Estimates for ideal, clean interfaces

Cu3Ge(001) on top of PtTe2(0001)
functional: ML-estimated r²SCAN+rVV10
W_sep: 1.05 J/m2

Ta2Ni(101) on top of CuSbS2(001)
functional: ML-estimated r²SCAN+rVV10
remark: this method failed a lab check: work of separation
W_sep: 3.71 J/m2

HgF2(110) on top of orthorhombic BaTiO3(010)
functional: ML-estimated r²SCAN+rVV10
W_sep: 2.21 J/m2

F-43m BP(100) on Pnma ThSe2(100)
functional: ML-estimated r²SCAN+rVV10
W_sep: 1.75 J/m2

Ta(111) on top of AlB2(10-11)
functional: ML-estimated r²SCAN+rVV10
W_sep: 4.47 J/m2

Ca2Nb2O7(110) on top of cubic CdSe(110)
functional: ML-estimated r²SCAN+rVV10
W_sep: 0.34 J/m2

Ti(10-10) on top of RuO2(100)
functional: ML-estimated r²SCAN+rVV10
W_sep: 7.91 J/m2

Al(111) on top of YMg(100)
functional: ML-estimated r²SCAN+rVV10
W_sep: 2.41 J/m2

Zr2InN(0001) on top of ScPt3(111)
functional: ML-estimated r²SCAN+rVV10
W_sep: 4.69 J/m2

tetragonal GeO2(100) on top of Ba2ZrO4(001)
functional: ML-estimated r²SCAN+rVV10
W_sep: 0.61 J/m2

V6C5(0001) on top of Ag3Sn(100)
functional: ML-estimated r²SCAN+rVV10
W_sep: 2.53 J/m2

AlTi4N3(0001) on top of PrH2(111)
functional: ML-estimated r²SCAN+rVV10
W_sep: 2.41 J/m2

CsBr(110) on top of YVO4(110)
functional: ML-estimated r²SCAN+rVV10
W_sep: 0.41 J/m2

BaAg5(11-21) on top of HoTl(100)
functional: ML-estimated r²SCAN+rVV10
W_sep: 2.17 J/m2

YGe(010) on top of Cs2Se3(010)
functional: ML-estimated r²SCAN+rVV10
remark: this method failed a lab check: work of separation
W_sep: 1.4 J/m2

Bi4Ge3O12(100) on top of Cs2TeBr6(100)
functional: ML-estimated r²SCAN+rVV10
W_sep: 0.24 J/m2